Values estimated by a neural network for known or invented materials:

We ran ML-LDA on In7Sn in Fm-3m, #225 and found that its shear elastic modulus is 7.1 GPa.
We ran ML-r2SCAN on the (0 1 0) face of Ta21Fe2B29 in P2/c, #13 and found that its surface formation energy is 3.20 J m-2.
We ran ML-r²SCAN+rVV10 on amorphous Si23.4B9.1Al5.2Zr2O36.8N23.5 (remark: a learned potential made the glass) and found that its ΔE_f is -2.13 eV per atom.
When the Ir2P/AlGaAs2(001) contact is calculated with ML-r²SCAN with HSE06 band edges (remark: this method failed a lab check), the E_c − E_F at the interface is 0.88 eV.